These calculated values have been blurred a little, so none is exact.

In the approximate r2SCAN+rVV10 description of monolayer WS2 on Mg(10-10), the unrelaxed separation energy per unit area is about 0.6 J m-2.
In this work, the unrelaxed interfacial separation energy per unit area for crystalline MoRh in contact with a-HfO₂, with 2 O/nm² at the interface (remark: a learned potential made the glass) at the approximate DFT (r2SCAN) level is about 2.46 J m-2.
Method: approximate DFT (r2SCAN); property: unrelaxed interfacial separation energy per unit area; structure: PdZr in contact with a-HfO₂ (remark: a learned potential made the glass); value: about 3.53 J m-2.
Next is crystalline AlCr on amorphous ZrO2 with 4.5 O/nm² between them (remark: a learned potential made the glass), where approximate DFT (r2SCAN) puts the unrelaxed interfacial separation energy per unit area at 3.4 J m-2.
For monolayer TiS₃/CuZn(110), the unrelaxed separation energy per unit area at the approximate r2SCAN+rVV10 level of theory is about 0.7 J m-2.
Approximate r2SCAN+rVV10 puts the unrelaxed separation energy per unit area for monolayer MoSe₂/Ir(110) at about 1.92 J m-2.
The approximate DFT (r2SCAN) result for the unrelaxed interfacial separation energy per unit area of NiSi in contact with a-Al₂O₃ (remark: a learned potential made the glass) is about 1.0 J m-2.
Approximate DFT (r2SCAN) | crystalline NbAlN₂ in contact with a-HfSiO₄, with 7 O/nm² at the interface (remark: a learned potential made the glass) | unrelaxed interfacial separation energy per unit area | about 2.7 J m-2
Property: unrelaxed interfacial separation energy per unit area; system: Al₃La in contact with a-Al₂O₃ (remark: a learned potential made the glass); approximate DFT (r2SCAN) value: about 2.1 J m-2.
For a system consisting of largely disordered Al₃Ir in contact with a-HfO₂, with 2 O/nm² at the interface (remark: a learned potential made the glass), the approximate DFT (r2SCAN) unrelaxed interfacial separation energy per unit area is about 3.9 J m-2.
Note on Ta3W on amorphous HfO2 (remark: a learned potential made the glass): unrelaxed interfacial separation energy per unit area with approximate DFT (r2SCAN) is 3.51 J m-2.
The value we adopt for the approximate r2SCAN+rVV10 unrelaxed separation energy per unit area of monolayer PbI2 on Bi(0001) is about 0.68 J m-2.
Approximate r2SCAN+rVV10 | monolayer PtSe₂/Tl(0001) | unrelaxed separation energy per unit area | 0.79 J m-2
